A neutral Rh vacancy in AgRhO2 (R-3m) (Rh-rich) was studied in ML-r²SCAN, where its unrelaxed formation energy equals 3.62 eV.